Estimates for ideal, clean interfaces

TiS3(001) with a Ba3MgNb2O9(11-20) overlayer by ML-estimated r²SCAN+rVV10 => ideal work of separation (W_sep) 0.4 J m⁻²
F-43m ErAuSn(110) on Fm-3m K2S(111) by ML-estimated r²SCAN+rVV10 => ideal work of separation (W_sep) 0.6 J m⁻²
MoC(10-10) with a Ta2C(10-10) overlayer by ML-estimated r²SCAN+rVV10 => ideal work of separation (W_sep) 6.2 J m⁻²
Rb2HgO2(001) with a Ba3As2O8(0001) overlayer by ML-estimated r²SCAN+rVV10 => ideal work of separation (W_sep) 0.5 J m⁻²
Mo3Si(111) with an In(101) overlayer by ML-estimated r²SCAN+rVV10 => ideal work of separation (W_sep) 3 J m⁻²
Tm(0001) with a W2C(101) overlayer by ML-estimated r²SCAN+rVV10 => ideal work of separation (W_sep) 4.3 J m⁻²
ThN(111) with a LaZn5(10-10) overlayer by ML-estimated r²SCAN+rVV10 => ideal work of separation (W_sep) 2.5 J m⁻²
Pt2Ge(10-11) with a Mo(100) overlayer by ML-estimated r²SCAN+rVV10 => ideal work of separation (W_sep) 4.5 J m⁻²
PbSb2O6(10-11) with a LaSb5O12(10-14) overlayer by ML-estimated r²SCAN+rVV10 => ideal work of separation (W_sep) 0.9 J m⁻²
Pd(001) coating on TaB(111) (CrB type) by ML-estimated r²SCAN+rVV10 (remark: this method has passed no lab check, and failed one on pairs that react) => separation work 4.9 J m⁻²
LuVO4(110) with a TbVO4(110) overlayer by ML-estimated r²SCAN+rVV10 => ideal work of separation (W_sep) 1.4 J m⁻²
LiB3O5(100) with a TiRu(110) overlayer by ML-estimated r²SCAN+rVV10 (remark: this method failed a lab check: work of separation) => ideal work of separation (W_sep) 1.3 J m⁻²
NbGe2(0001) with a Pt(111) overlayer by ML-estimated r²SCAN+rVV10 => ideal work of separation (W_sep) 4.7 J m⁻²
VH2(111) with a PtSn2(110) overlayer by ML-estimated r²SCAN+rVV10 => ideal work of separation (W_sep) 1.2 J m⁻²
Fm-3m K2Se(111) on R-3m Sr3V2O8(0001) by ML-estimated r²SCAN+rVV10 => ideal work of separation (W_sep) 1 J m⁻²
RbBr(100) with a MoSe2(0001) overlayer by ML-estimated r²SCAN+rVV10 => ideal work of separation (W_sep) 0.2 J m⁻²